Neither calculated nor measured, every value below is a machine-learned model's estimate of what the named method would find. Some random noise has been added.

For the interface between Ir(111) and TiN(110) containing 7.9 atoms/nm² of fluorine (remark: this method has passed no lab check, and failed one on pairs that react), ML-r²SCAN+rVV10 gives the interfacial work of separation (both surfaces relaxed, impurity retained by the one that binds it more strongly) as 0.1 J/m².
If ML-r²SCAN is used for the Ni(111)/BaF$_{2}$(111) stack with 7.6 atoms/nm² of manganese between the layers (remark: not checked against measurements), the resulting interfacial work of separation is 0.9 J/m².
With ML-r²SCAN, the relaxed separation work (lower of the values for leaving the impurity on the film or on the substrate) for Pt(111) deposited over 9.0e14 zirconium atoms per square centimetre on B-ended TiB$_{2}$(0001) (remark: not checked against measurements) is 4.1 J/m².
ML-r²SCAN | RuAl(110) in contact with β-gallia-type Al$_{2}$O$_{3}$(100) across an interface containing 0.38 ML of hydrogen (remark: not checked against measurements) | relaxed separation work (lower of the values for leaving the impurity on the film or on the substrate) | 0.1 J/m²
